InGa3Tl4La2 [P-4m2, no. 115], interchange of one In atom and one Ga atom, charge: 0; ML-DFT-r2SCAN; formation energy of a pair of neighbouring anti-site defects: -0.2 eV
ZnGeP2 [I-42d], Ge and Zn on each other's sites, charge: 0; ML-DFT-r2SCAN; formation energy of a pair of neighbouring anti-site defects: 1.1 eV
AlIn3N4 [Cm, no. 8], interchange of one Al atom and one In atom, charge: 0; ML-DFT-r2SCAN; formation energy of a pair of neighbouring anti-site defects: -0.5 eV
AlMn3Mg2Te8 [C2/m, no. 12], interchange of one Mn atom and one Al atom, charge: 0; ML-DFT-r2SCAN; formation energy of a pair of neighbouring anti-site defects: 0.0 eV